* O4 V1 Zn1 [Imma], at 300 K: ML-r²SCAN+rVV10 κ<sub>lat</sub> without phonon-isotope scattering 3.5 W/(m K)
* Zn2TeI3 [P21/c], (120) surface: ML-r²SCAN+rVV10 E<sub>vac</sub> − E<sub>VBM</sub> 5.87 eV